Approximate values from a learned model for possibly hypothetical materials (not calculations).

ML-hybrid DFT (HSE06) run on MgGaF5 [P2_1/c] finished: estimated E_gap = 8.17 eV
an ML model of a dielectric-dependent hybrid + spin-orbit coupling run on β-Al0.5In0.5GaO3/β-LuScO3 heterostructure, coherently strained to (001)-oriented β-AlGaO3 (remark: this method failed a lab check) finished: valence band lineup (β-Al0.5In0.5GaO3 measured from β-LuScO3) = -0.24 eV
ML-r2SCAN+rVV10 with HSE06 band edges run on W(110) on LaInO3(010) (orthorhombic perovskite structure) finished: Schottky barrier height for electrons = 1.08 eV
ML-DFT (r2SCAN) run on La3Al6V2Co3 [Cmcm] finished: shear modulus of elasticity = 51 GPa
ML-DFT (r2SCAN) run on amorphous SiO2/HfO2 stack with an oxide layer whose cations are 75% lead and 25% silver (remark: a learned potential made the glass; this method failed a lab check; the HfO2 is largely crystalline) finished: Vth change = -0.926 V
an ML model of a dielectric-dependent hybrid + spin-orbit coupling run on β-Al1.25In0.5Ga0.25O3/β-Al0.75Ga1.25O3 on β-Al0.5Ga1.5O3(001) (remark: this method failed a lab check) finished: conduction band lineup (β-Al0.75Ga1.25O3 measured from β-Al1.25In0.5Ga0.25O3) = 0.24 eV
ML-r2SCAN with HSE06 band edges run on ScCuSeS [P21/c], Zn on Sc's site, in the growth that favours it most (remark: further charges may be stable) finished: formation energy with the Fermi level at midgap = 0.64 eV
ML-DFT (r2SCAN) run on YIn/CdZnTe2(001) interface finished: interfacial energy = -0.81 J/m^2
ML-DFT (r2SCAN) run on Ca2La3Ti5Zn4Re4 [Immm] finished: formation enthalpy = -0.18 eV/atom
ML-HSE06 + spin-orbit coupling run on GaAsSb (87.5% Sb)/InAs heterostructure, coherently strained to (001)-oriented GaSb (remark: this method failed a lab check) finished: conduction band lineup (InAs measured from GaAs0.125Sb0.875) = -0.71 eV
ML-DFT (r2SCAN) run on TaTcMo6W6 [Cmmm] finished: shear modulus of elasticity = 141 GPa
ML-r2SCAN with HSE06 band edges run on HgBeSe2 [Pna2_1], neodymium replacing mercury, optimal growth conditions for forming the defect (remark: further charges may be stable) finished: formation energy with the Fermi level at midgap = 1.35 eV